Estimates for ideal, clean interfaces

surrogate r2SCAN+rVV10 run on hexagonal MoP(10-10)/orthorhombic BeSiN2(010) interface (remark: this method failed a lab check: work of separation) finished: interfacial work of separation = 1.12 J/m2
surrogate r2SCAN+rVV10 run on tetragonal Ni3P(101)/trigonal BaMg2Bi2(0001) interface (remark: this method failed a lab check: work of separation) finished: interfacial work of separation = 1.69 J/m2
surrogate r2SCAN+rVV10 run on I4/mmm WSi2(110) on Pm-3m Pd3Sn(100) finished: interfacial work of separation = 4.06 J/m2
surrogate r2SCAN+rVV10 run on 1T-PtTe2(0001)/orthorhombic PtSi(101) interface finished: interfacial work of separation = 1.18 J/m2
surrogate r2SCAN+rVV10 run on half-Heusler HoNiSb(110)/cubic GaSb(110) interface finished: interfacial work of separation = 1.85 J/m2
surrogate r2SCAN+rVV10 run on cubic RuAl(100)/tetragonal CdZnTe2(001) [zincblende (100)] interface (remark: this method failed a lab check: work of separation) finished: interfacial work of separation = 2.84 J/m2
surrogate r2SCAN+rVV10 run on fcc Cu(110)/high-temperature BaSiO3(001) interface (remark: this method failed a lab check: work of separation) finished: interfacial work of separation = 0.79 J/m2
surrogate r2SCAN+rVV10 run on Ir(001)/KCl(001) stack (remark: this method failed a lab check: a work of adhesion's change between two substrates) finished: interfacial work of separation = 0.51 J/m2
surrogate r2SCAN+rVV10 run on I4/mmm TaNi2(001) on Cmmm Ta5B6(010) finished: interfacial work of separation = 6.7 J/m2
surrogate r2SCAN+rVV10 run on orthorhombic PdSi(011)/orthorhombic IrGe(011) interface finished: interfacial work of separation = 3.5 J/m2
surrogate r2SCAN+rVV10 run on cubic Fe(110)/face-centered cubic Pb(110) interface finished: interfacial work of separation = 2.08 J/m2
surrogate r2SCAN+rVV10 run on orthorhombic Ba2In2O5(100)/cubic CoO(100) interface finished: interfacial work of separation = 1.22 J/m2